Estimated by a model fitted to DFT

We ran surrogate HSE06 on Hf_i migration in bixbyite scandium sesquioxide (space group Ia-3) (q=+2) and found that its migration barrier is 2.16 eV. We ran estimated HSE06 on a defect pair of B replacing Al and Ca replacing Al in α-aluminum(III) oxide (remark: shallow levels aren't counted) and found that its transition level above valence band (0/-1) is 1.58 eV. When a defect pair of an interstitial Cr atom and an interstitial Na atom in α-gallium mononitride is calculated with estimated HSE06 (remark: shallow levels aren't counted), the transition level above valence band (+4/+3) is 0.17 eV. When a defect pair of Ni replacing In and Zr replacing In in zinc-blende indium monophosphide (space group F-43m) is calculated with estimated HSE06, the binding energy (positive if they attract) (Fermi level at the valence band's top) is -0.05 eV. When As on O's site next to interstitial Cu in HfZrO4 (space group Pc) (an ordered alloy) is calculated with ML-HSE06, the binding energy (positive if they attract) (As_O(+4) + Cu_i(+2) → As_O–Cu_i(+6)) is -0.42 eV. When a defect pair of Be replacing Ge and Mg replacing Ge in α-quartz germanium(IV) oxide (space group P3121) is calculated with surrogate HSE06 (remark: shallow levels aren't counted), the transition level above valence band (-3/-4) is 4.69 eV. We ran ML-predicted HSE06 on a defect pair of Fe replacing Hf and an interstitial H atom in o-hafnium(IV) oxide (space group Pca21) and found that its binding energy (positive if they attract) (Fe_Hf(+1) + H_i(+1) → Fe_Hf–H_i(+2)) is -0.03 eV. We ran surrogate HSE06 on a defect pair of Be at a substitutional site and an interstitial Cu atom in cubic diamond (carbon) and found that its binding energy (positive if they attract) (Fermi level at the valence band's top) is 2.56 eV. We ran ML-HSE06 on As on B's site next to In on B's site in cubic BAs (space group F-43m) (remark: shallow levels aren't counted) and found that its transition level below conduction band (+1/0) is 0.59 eV. When a defect pair of Se replacing N and a vacant Al site in wurtzite aluminium nitride is calculated with surrogate HSE06 (remark: shallow levels aren't counted), the transition level above valence band (+3/+2) is 0.07 eV. When a defect pair of Au at a substitutional site and Sn at a substitutional site in c-elemental silicon is calculated with estimated HSE06, the binding energy (positive if they attract) (between neutral defects) is 0.22 eV. We ran ML-predicted HSE06 on Ga on Mg's site next to interstitial Fe in MgO (space group Fm-3m) and found that its binding energy (positive if they attract) (between neutral defects) is 0.86 eV. We ran estimated r2SCAN on Y_i migration in bulk 2H-tungsten(IV) sulfide (space group P63/mmc) (q=+1) and found that its migration barrier is 1.59 eV. We ran ML-estimated HSE06 on a defect pair of Hf replacing Zr and Te replacing O in monoclinic zirconium(IV) oxide and found that its binding energy (positive if they attract) (Fermi level at mid-gap) is 0.07 eV. We ran ML-HSE06 on a defect pair of Ca replacing Si and Sn replacing Si in β-trisilicon tetranitride (space group P63/m) (remark: shallow levels aren't counted) and found that its transition level above valence band (+1/0) is 0.31 eV. When Zr_i migration in zinc-blende ZnS (space group F-43m) (q=+3) is calculated with surrogate HSE06, the migration barrier is 1.59 eV. We ran surrogate HSE06 on a defect pair of Si replacing Sr and a vacant Ti site in tetragonal strontium titanium trioxide and found that its binding energy (positive if they attract) (Fermi level at the conduction band's bottom) is 0.37 eV. When a defect pair of Zn replacing In and an interstitial N atom in bixbyite diindium trioxide (space group Ia-3) is calculated with surrogate HSE06, the binding energy (positive if they attract) (between neutral defects) is 2.3 eV. We ran surrogate HSE06 on a defect pair of Zn replacing Ga and an interstitial vanadium atom in β-gallium sesquioxide (remark: shallow levels aren't counted) and found that its transition level below conduction band (+1/0) is 0.53 eV. When Al on Si's site next to Mg on Si's site in HfSiO4 (space group I41/amd) is calculated with surrogate HSE06, the binding energy (positive if they attract) (Al_Si(-1) + Mg_Si(+1) → Al_Si–Mg_Si(0)) is 0.78 eV. When a defect pair of K replacing Sn and Sr replacing Sn in rutile tin(IV) oxide is calculated with surrogate HSE06 (remark: shallow levels aren't counted), the transition level above valence band (0/-1) is 0.85 eV. We ran ML-predicted HSE06 on Mg on W's site next to Re on W's site in 2H-WSe2 (space group P63/mmc) and found that its binding energy (positive if they attract) (Mg_W(-2) + Re_W(+1) → Mg_W–Re_W(-1)) is 0.95 eV. When interstitial Fe next to interstitial N in 4H-SiC (space group P63mc) is calculated with surrogate HSE06, the binding energy (positive if they attract) (Fe_i(+1) + N_i(-1) → Fe_i–N_i(0)) is 1.89 eV. We ran ML-estimated r2SCAN on Pt_i migration in zinc-blende boron nitride (space group F-43m) (q=0) and found that its migration barrier is 1.48 eV. When Si on O's site next to interstitial Li in alpha-quartz SiO2 (space group P3221) is calculated with ML-predicted HSE06 (remark: shallow levels aren't counted), the transition level below conduction band (+4/+3) is 7.68 eV. We ran surrogate HSE06 on a defect pair of Ga replacing Y and Sb replacing Y in cubic yttrium sesquioxide (space group Ia-3) and found that its binding energy (positive if they attract) (Ga_Y(-2) + Sb_Y(-2) → Ga_Y–Sb_Y(-4)) is -0.29 eV. When a defect pair of W replacing Ti and Y replacing Ti in anatase titanium(IV) oxide is calculated with estimated HSE06, the binding energy (positive if they attract) (between neutral defects) is 2.71 eV. When La on Al's site next to Zn on Al's site in zinc-blende AlAs (space group F-43m) is calculated with ML-HSE06, the binding energy (positive if they attract) (Fermi level at the valence band's top) is 0.15 eV. When Ti_i migration in wurtzite beryllium monoxide (space group P63mc) (q=+2) is calculated with ML-estimated r2SCAN, the migration barrier is 1.37 eV. When a defect pair of Sb replacing Ga and a vacant As site in zinc-blende gallium monoarsenide is calculated with surrogate HSE06, the binding energy (positive if they attract) (Sb_Ga(+2) + v_As(-1) + e⁻ → Sb_Ga–v_As(0)) is 1.84 eV. We ran surrogate HSE06 on Si_i migration in rhombohedral lanthanum aluminium oxide (space group R-3c) (q=-2) and found that its migration barrier is 1.25 eV. We ran surrogate HSE06 on a defect pair of Se replacing Te and an interstitial N atom in zinc-blende ZnTe (remark: shallow levels aren't counted) and found that its transition level above valence band (+1/0) is 0.17 eV.